Within ML-r2SCAN+rVV10, glassy Hf-Ti-Sr-O-N (cation ratio Hf:Ti:Sr = 48:31:21, N/(N+O) = 0.29) (remark: a learned potential made the glass) is found to have a formation energy of -2.97 eV/atom. Within ML-r2SCAN+rVV10, glassy TaLuOx (Ta:Lu = 59:41) (remark: a learned potential made the glass) is found to have a formation energy of -3.34 eV/atom. Within ML-r2SCAN+rVV10, glassy GaInSnZnOx (Ga:In:Sn:Zn = 30:25:24:21) (remark: a learned potential made the glass) is found to have a formation energy of -1.80 eV/atom. glassy BKSiNbOx (B:K:Si:Nb = 42:31:16:11) was studied in ML-r2SCAN+rVV10 (remark: a learned potential made the glass), where its formation energy equals -2.62 eV/atom. glassy ZrGeYSiOx (Zr:Ge:Y:Si = 52:19:18:11) was studied in ML-r2SCAN+rVV10 (remark: a learned potential made the glass), where its formation energy equals -3.26 eV/atom. glassy B0.043C0.957:H (6 at.% H, ρ = 3.199 g/cm³) was studied in ML-r2SCAN+rVV10 (remark: a learned potential made the glass), where its formation energy equals 0.57 eV/atom. glassy SiAlBOx (Si:Al:B = 70:27:3) was studied in ML-r2SCAN+rVV10 (remark: a learned potential made the glass), where its formation energy equals -2.98 eV/atom. glassy tellurium germanium hafnium silicon oxide (Ge/(Te+Ge+Hf+Si) = 0.21, Hf/(Te+Ge+Hf+Si) = 0.21, Si/(Te+Ge+Hf+Si) = 0.11) was studied in ML-r2SCAN+rVV10 (remark: a learned potential made the glass), where its formation energy equals -1.97 eV/atom.